Estimated by a model fitted to DFT

## quartz (SiO₂) (space group P3₂21), pair made of aluminum incorporated on the silicon sublattice and an interstitial lithium atom
ML-predicted HSE results
remark: shallow levels aren't counted
(0/+) CTL above the VBM: 0.31 eV

## InP, pair made of gallium incorporated on the phosphorus sublattice and nitrogen incorporated on the phosphorus sublattice
estimated HSE results
remark: shallow levels aren't counted
(2+/4+) CTL above the VBM: 0.03 eV

## zinc blende SiGe, pair made of oxygen incorporated on the silicon sublattice and phosphorus incorporated on the germanium sublattice, an ordered alloy
ML-estimated HSE results
remark: shallow levels aren't counted
(-/0) CTL above the VBM: 0.71 eV

## sinoite (Si₂N₂O), pair made of calcium incorporated on the silicon sublattice and a nitrogen vacancy
ML-HSE results
remark: shallow levels aren't counted
(-/0) CTL above the VBM: 1.68 eV

## HfZrO₄ (space group Pc), pair made of scandium incorporated on the hafnium sublattice and an interstitial iron atom, an ordered alloy
ML-estimated HSE results
remark: shallow levels aren't counted
(2+/3+) CTL above the VBM: 1.2 eV

## beta-Si₃N₄, pair made of magnesium incorporated on the silicon sublattice and an interstitial sodium atom
estimated HSE results
remark: shallow levels aren't counted
(0/+) CTL above the VBM: 0.1 eV

## cubic CaF₂, pair made of potassium incorporated on the calcium sublattice and an interstitial nitrogen atom
ML-estimated HSE results
remark: shallow levels aren't counted
(+/2+) CTL above the VBM: 1.27 eV

## rutile TiO2 (space group P42/mnm), Ga on Ti's site next to interstitial Fe
surrogate HSE results
remark: shallow levels aren't counted
(-/0) CTL above the VBM: 3.22 eV

## c-BN, pair made of calcium incorporated on the boron sublattice and scandium incorporated on the boron sublattice
ML-estimated HSE results
remark: shallow levels aren't counted
(0/+) CTL above the VBM: 0.8 eV

## baddeleyite-type HfO₂, pair made of sulfur incorporated on the oxygen sublattice and an interstitial iron atom
surrogate HSE results
remark: shallow levels aren't counted
(2+/3+) CTL above the VBM: 1.74 eV

## alpha-Al₂O₃ (space group R-3c), pair made of sodium incorporated on the aluminum sublattice and an interstitial copper atom
estimated HSE results
remark: shallow levels aren't counted
(+/2+) CTL above the VBM: 0.69 eV

## cubic Y₂O₃ (space group Ia-3), pair made of tin incorporated on the yttrium sublattice and zinc incorporated on the yttrium sublattice
ML-HSE results
remark: shallow levels aren't counted
(0/+) CTL above the VBM: 0.96 eV

## diamond cubic Si (space group Fd-3m), interstitial C next to interstitial Na
ML-HSE results
remark: shallow levels aren't counted
(0/+) CTL above the VBM: 0.59 eV

## monoclinic ZrO₂ (space group P2₁/c), pair made of lanthanum incorporated on the zirconium sublattice and phosphorus incorporated on the oxygen sublattice
surrogate HSE results
remark: shallow levels aren't counted
(4+/6+) CTL above the VBM: 1.52 eV

## c-In₂O₃, pair made of magnesium incorporated on the indium sublattice and an oxygen interstitial
surrogate HSE results
remark: shallow levels aren't counted
(-/0) CTL above the VBM: 1.71 eV

## GaN, pair made of an interstitial beryllium atom and an interstitial lithium atom
ML-estimated HSE results
remark: shallow levels aren't counted
(+/3+) CTL above the VBM: 2.88 eV

## wurtzite AlN (space group P63mc), Mg on Al's site next to Sc on Al's site
estimated HSE results
remark: shallow levels aren't counted
(-/0) CTL above the VBM: 0.72 eV

## InGaZnO₄ (space group P2/m), pair made of phosphorus incorporated on the oxygen sublattice and scandium incorporated on the gallium sublattice, an ordered alloy
estimated HSE results
remark: shallow levels aren't counted
(3+/5+) CTL above the VBM: 1.09 eV

## hexagonal La₂O₃, pair made of beryllium incorporated on the lanthanum sublattice and rhenium incorporated on the lanthanum sublattice
ML-predicted HSE results
remark: shallow levels aren't counted
(-/0) CTL above the VBM: 3.91 eV

## Ge, pair made of sulfur on a lattice site and an interstitial potassium atom
ML-HSE results
remark: shallow levels aren't counted
(0/+) CTL above the VBM: 0.74 eV

## 2H-MoS2 (space group P63/mmc), Ca on Mo's site next to N on S's site
ML-HSE results
remark: shallow levels aren't counted
(-/0) CTL above the VBM: 0.25 eV

## beta-SiC, pair made of sulfur incorporated on the carbon sublattice and an interstitial copper atom
ML-HSE results
remark: shallow levels aren't counted
(+/3+) CTL above the VBM: 1.13 eV

## wurtzite ZnO (space group P63mc), Ba on Zn's site next to Ge on Zn's site
estimated HSE results
remark: shallow levels aren't counted
(0/+) CTL above the VBM: 2.52 eV

## romarchite (SnO), pair made of sodium incorporated on the tin sublattice and silicon incorporated on the tin sublattice
surrogate HSE results
remark: shallow levels aren't counted
(-/0) CTL above the VBM: 0.1 eV

## 2H-WS₂ (space group P6₃/mmc), pair made of fluorine incorporated on the sulfur sublattice and niobium incorporated on the tungsten sublattice
surrogate HSE results
remark: shallow levels aren't counted
(-/0) CTL above the VBM: 1.24 eV

## C (space group Fd-3m), pair made of aluminum on a lattice site and an interstitial lithium atom
ML-HSE results
remark: shallow levels aren't counted
(0/+) CTL above the VBM: 0.29 eV

## beta-Ga₂O₃ (space group C2/m), pair made of tantalum incorporated on the gallium sublattice and zinc incorporated on the gallium sublattice
ML-predicted HSE results
remark: shallow levels aren't counted
(0/+) CTL above the VBM: 3.79 eV

## HfSiO₄ (space group I4₁/amd), pair made of arsenic incorporated on the oxygen sublattice and nickel incorporated on the silicon sublattice
ML-predicted HSE results
remark: shallow levels aren't counted
(2-/-) CTL above the VBM: 4.23 eV